We used a machine-learned model to estimate what the named method would give for every value below; these are not calculations or measurements. Some random noise has been added.

System: Rh(111) on β-gallia-type Ga2O3(010) with Al at 8.7 atoms per nm² between them (remark: not checked against measurements); functional: ML-predicted r2SCAN; separation energy per unit area (after relaxation, impurity kept on the side that minimizes the energy): 2.72 J/m2.
The ML-predicted r2SCAN+rVV10 functional places the work of separation for Sn(100) on Co2Si-type Ni2Si(210) with B at 0.86 monolayer coverage between them (remark: this method has passed no lab check, and failed one on pairs that react) at 1.4 J/m2.
This section concerns a layer of RuAl(110) on a substrate of WC-ended ζ-Fe2N-type W2C(110) with 11.3 atoms/nm² of F sandwiched between them (remark: not checked against measurements), whose impurity-modified work of separation in ML-predicted r2SCAN is 0.57 J/m².
For Au(111) on Co-ended CoSi(111) (FeSi structure) with 9.0 atoms/nm² of B where the two meet (remark: this method has passed no lab check, and failed one on pairs that react), the relaxed separation work (lower of the values for leaving the impurity on the film or on the substrate) at the ML-predicted r2SCAN+rVV10 level of theory is 1.78 J/m2.
The ML-predicted r2SCAN value of the film-substrate work of separation (including relaxation, with the impurity remaining on the surface where it is more stable) for NiAl(110) in contact with rutile-type MgF2(100) across an interface containing B at an areal density of 3.6 nm^-2 (remark: not checked against measurements) is 0.1 J/m².
We report the ML-predicted r2SCAN work of separation after relaxation for the Au(001)/baddeleyite-type HfO2(-111) interface after the addition of 6.9e14 atoms/cm² of C (remark: not checked against measurements) as 0.3 J/m2.
For the work of separation of rock salt-type MgO(110) covered first with an amount of O equivalent to 0.25 ML and then with Rh(111) (remark: not checked against measurements), ML-predicted r2SCAN yields 1.5 J/m2.
Here the interfacial work of separation for TiN(001)/tetragonal zirconia-type HfO2(101) with 4.5 F atoms per square nanometre between film and substrate (remark: this method failed a lab check: a work of adhesion's change between two substrates) is given by ML-predicted r2SCAN+rVV10 as 1.3 J/m2.
For a system consisting of a film of Ru(0001) on SrO(001) (rock salt structure) with an amount of C equivalent to 0.40 ML at the interface (remark: this method failed a lab check: a work of adhesion's change between two substrates), the ML-predicted r2SCAN+rVV10 relaxed film-substrate work of separation is about 1.6 J/m².
According to ML-predicted r2SCAN+rVV10, the interfacial work of separation (both surfaces relaxed, impurity retained by the one that binds it more strongly) for the Nb(110)/SnO2(100) (rutile structure) interface after the addition of an amount of F equivalent to 1/3 ML (remark: this method failed a lab check: a work of adhesion's change between two substrates) equals 3.5 J/m².
If you need the interfacial work of separation (both surfaces relaxed, impurity retained by the one that binds it more strongly) for the W(110)/rock salt-type ZrC(001) interface after the addition of 11.3 atoms of O per square nanometre (remark: this method has passed no lab check, and failed one on pairs that react), ML-predicted r2SCAN+rVV10 gives about 0.9 J/m².
For a system consisting of the Hf(0001)/Fe2P-type Pd2Si(11-21) interface after the addition of 4.7e14 F atoms per square centimetre (remark: this method has passed no lab check, and failed one on pairs that react), the ML-predicted r2SCAN+rVV10 work of separation after relaxation is 1.9 J/m2.
For the relaxed film-substrate work of separation of TiN(001) on La-ended La2SiO5(010) (X1 oxyorthosilicate structure) with F at 4.0 atoms per nm² where the two meet (remark: not checked against measurements), ML-predicted r2SCAN yields 1.4 J/m².
Within the ML-predicted r2SCAN approximation, the relaxed work of separation (cost per unit area of detaching the film, with the impurity on the more favourable face) for a layer of Ga(010) on a substrate of VN(110) (rock salt structure) with Ti at a dose of 1.3e15 cm^-2 sandwiched between them (remark: not checked against measurements) takes the value about 3.67 J/m2.
Going by ML-predicted r2SCAN, the relaxed film-substrate work of separation for rhombohedral oxyfluoride-type YOF(0001) coated with Au(111), with O at 6.0 atoms per nm² at the boundary (remark: not checked against measurements) should be 0.3 J/m².
